Surrogate-model predictions

compound & space group & case & method & remark & result \\
\hline
m-ZrO$_2$ & - & defect pair of an iodine-on-oxygen substitution and a magnesium-on-zirconium substitution & surrogate DFT-HSE06 & - & pair binding energy (neutral pair from neutral constituents, positive = bound) 5.08 eV \\
β-Si$_3$N$_4$ & P6$_3$/m, no. 176 & defect pair of a carbon-on-silicon substitution and the sodium interstitial & surrogate DFT-HSE06 & shallow levels aren't counted & (−1/−3) charge transition level below the CBM 0.97 eV \\
bixbyite In$_2$O$_3$ & Ia$\bar{3}$, no. 206 & defect pair of an arsenic-on-indium substitution and a carbon-on-oxygen substitution & estimated DFT-HSE06 & - & pair binding energy (As$_\text{In}^{••}$ + C$_\text{O}^{••}$ ⇌ (As$_\text{In}$–C$_\text{O}$)$^{••••}$, positive = bound) 1.54 eV \\
zincblende ZnSe & - & defect pair of a fluorine-on-selenium substitution and a titanium-on-zinc substitution & surrogate DFT-HSE06 & shallow levels aren't counted & (+2/+1) charge transition level above the VBM 0.94 eV \\